Estimates, from a fitted model

Columns: ML-estimated Young's modulus [GPa]; ML-estimated highest optical mode frequency [cm⁻¹]
Ag3AlF6 = 49 610
Pd3Al = 170 270
V2Zn = 170 300
Zn2BS = 120 770
Bi1.14Sb0.86Te3 = 49 150
Zr0.79Ce0.21O1.926 = 210 730
Ru12Br5 = 100 290
Li2GeSeO6 = 130 840
Ti0.95Zr0.05C0.98 = 450 620
Nb0.9V0.1C0.93 = 480 660
Ti2BS = 270 620
Au0.72Sn0.28 = 56 140
Zn8Ni5 = 150 260
SiC1.017B0.0135Cd0.0015 = 420 890
Hf3Ti2 = 120 170
Si5Co4Pt = 260 450